# Machine-learning estimates for possibly hypothetical materials

Within ML-r2SCAN, MgSb (P6₃/mmc) is found to have a real permittivity ε′ at 633 nm of 3.

Ce4V2Cu5Sb8P2 (P-1) was studied in ML-r2SCAN, where its real permittivity ε′ at 633 nm equals 6.

Within ML-r2SCAN, CsCo₂As₂ (I4/mmm) is found to have a real permittivity ε′ at 633 nm of 3.

Within ML-r2SCAN, La₁₅Zr₆In₇Ge₁₂Pt₁₆ (P2₁/m) is found to have a real permittivity ε′ at 633 nm of 7.

Within ML-r2SCAN, Rh₂TaAl (I4/mmm) is found to have a real permittivity ε′ at 633 nm of 14.

Within ML-r2SCAN, AlInFePt (Pc) is found to have a real permittivity ε′ at 633 nm of -2.

LaCaNi₂ (R3̄m) was studied in ML-r2SCAN, where its real permittivity ε′ at 633 nm equals -1.

Within ML-r2SCAN, PuNi₅ (P6/mmm) is found to have a real permittivity ε′ at 633 nm of -6.

MgCu2Rh3 (P4/mmm) was studied in ML-r2SCAN, where its real permittivity ε′ at 633 nm equals -9.

Within ML-r2SCAN, ZrRuSi (Pnma) is found to have a real permittivity ε′ at 633 nm of 7.

AuCuAs₂ (P4/nmm) was studied in ML-r2SCAN, where its real permittivity ε′ at 633 nm equals -10.

NdIn₃SiNi₄Ag₂ (Cmmm) was studied in ML-r2SCAN, where its real permittivity ε′ at 633 nm equals -3.

Within ML-r2SCAN, Ca₃Mg₇Mo₄ (C2/m) is found to have a real permittivity ε′ at 633 nm of -6.

Ba₃RhZn₈ (R3m) was studied in ML-r2SCAN, where its real permittivity ε′ at 633 nm equals -3.

ThFeZn₂ (C2/c) was studied in ML-r2SCAN, where its real permittivity ε′ at 633 nm equals -1.

Within ML-r2SCAN, MgZr₂TiC (P4/mmm) is found to have a real permittivity ε′ at 633 nm of 6.